Estimated by a model fitted to DFT

ML-estimated r2SCAN+rVV10 run on film of cubic perovskite RbCaF3 (110) on cubic CaTe (100) finished: interface separation energy = 0.91 J/m²